{"formula": "InSnCl5", "sg": "P212121", "case": "(110) surface", "xc": "ML-r2SCAN", "VBM depth below vacuum [eV]": 7.35}
{"formula": "Cs2AuTe (001) surface", "sg": "Cmme, #67", "xc": "ML-r2SCAN", "VBM depth below vacuum [eV]": 2.65}